# Surrogate-model predictions for possibly hypothetical materials

We ran ML-G0W0 with spin-orbit coupling on Al1 O1 P1 Zn1 in No. 148 and found that its predicted E_g is 2.38 eV.
When Ca1 Cl8 I6 K2 Sn4 in No. 1 is calculated with ML-HSE06, the predicted E_g is 2.08 eV.
When O8 Sn1 Zr3 in No. 215 is calculated with ML-G0W0 with spin-orbit coupling, the predicted E_g is 5.99 eV.
We ran ML-HSE06+D3 on As4 Ga1 In1 Sn1 Zn1 in No. 82 and found that its predicted E_g is 0.77 eV.
We ran ML-evGW0 on Cu1 In1 Mg2 Se4 in No. 121 and found that its predicted E_g is 1.81 eV.
When O12 Sr4 Ti3 Zr1 in No. 2 is calculated with ML-HSE06, the predicted E_g is 3.63 eV.
When Cd1 Sn2 in No. 164 is calculated with ML-HSE06 with spin-orbit coupling, the predicted E_g is 0.00 eV.
When Ba2 Np1 Rb3 S6 in No. 12 is calculated with ML-HSE06, the predicted E_g is 1.87 eV.